Compound & Symmetry & Method & Plasmonic FOM (−Re ε/Im ε) at 633 nm \\
\hline
rhombohedral Mn3Ti17N10 & R-3m, #166 & ML-r²SCAN & 0.05 \\